Estimates from a network trained on simulations for known or invented materials (not first-principles results).

Ta9In5Te10As3 in R3, (01-12) face; ML-r2SCAN+rVV10; γ_surf 0.84 J m⁻²
ZrTiSi in Pnma, (100) face; ML-DFT (r2SCAN); γ_surf 2.30 J m⁻²
Y6O8(O2) in C2/m, (100) face; ML-DFT (r2SCAN); γ_surf 1.07 J m⁻²
ZnSnP2O7 in P-1, (10-1) face; ML-DFT (r2SCAN); γ_surf 0.34 J m⁻²
double perovskite barium lutetium tantalate, (110) face; ML-DFT (r2SCAN); γ_surf 1.45 J m⁻²
RbRa(CO3)F in P-6m2, (0001) face; ML-DFT (r2SCAN); γ_surf 0.34 J m⁻²
Hg3Zn2TeS4 in Imm2, (010) surface; ML-DFT (r2SCAN); γ_surf 0.24 J m⁻²
Sc7GaB2Ru4 in Cmcm, (010) face; ML-DFT (r2SCAN); γ_surf 1.45 J m⁻²